crystal	method	interface energy [J/m²]
MnSi on AlGaN2(10-10)	ML-r²SCAN	2.76
InBi on ZnO(10-10)	ML-r²SCAN	0.76
ZrNi3 on AlGaSb2(001)	ML-r²SCAN	0.75
NiSb on GaAs(001)	ML-r²SCAN	0.94
Ti2In5 on AlSb(110)	ML-r²SCAN	0.79
V3Ir on AlGaAs2(110)	ML-r²SCAN	1.32
YAu on α-Ga2O3(11-20)	ML-r²SCAN	-5.02
ScPd2Ga on InGaAs2(001)	ML-r²SCAN	0.45
ScGa on GaN(0001)	ML-r²SCAN	-0.19
Nb2AlC on InGaAs2(110)	ML-r²SCAN	0.42
VPd2 on AlGaAs2(110)	ML-r²SCAN	0.33
VSi2 on CdSe(10-10)	ML-r²SCAN	1.61
PtSn on O-terminated diamond(111)	ML-r²SCAN	-1.66
TiNi3 on Si(001), with Ca segregated at the interface	ML-r²SCAN	0.35
SrVO3 on GaSb(110)	ML-r²SCAN	-0.27
Ag3Sn on ZnO(000-1)	ML-r²SCAN	0.88
LaRu2 on In2AsP(001)	ML-r²SCAN	-1.63
In on InAlAs2(110)	ML-r²SCAN	0.35
CuAl on Cd2SeTe(001)	ML-r²SCAN	0.85
La3In on AlGaN2(0001)	ML-r²SCAN	-0.12
ErSb on AlGaN2(10-10)	ML-r²SCAN	0.80
Mo2B on Si(111)	ML-r²SCAN	1.17
TiSi on diamond(111)	ML-r²SCAN	2.93
V3B2 on 6H-SiC(0001)	ML-r²SCAN	2.70
WRh3 on InAlAs2(001)	ML-r²SCAN	0.64
WNi4 on In2AsP(001)	ML-r²SCAN	0.39
PdGe on ZnTe(001)	ML-r²SCAN	0.87
ZrRh3 on AlGaN2(0001)	ML-r²SCAN	1.33
ZrGa on AlGaSb2(001)	ML-r²SCAN	0.52
Ti2AlN on ZnO(10-10)	ML-r²SCAN	-3.59
MgEr on AlAs(001)	ML-r²SCAN	-1.02
TaNi2Ga on GaN(10-10)	ML-r²SCAN	1.41